{"formula": "La-Ru-Al compound La8RuAl2", "sg": "C2/m", "xc": "ML-r2SCAN", "cohesive energy (E_coh) [eV per atom]": 4.37}
{"formula": "yttrium nickel arsenide YNi4As3", "sg": "R-3m", "xc": "ML-r2SCAN", "cohesive energy (E_coh) [eV per atom]": 4.46}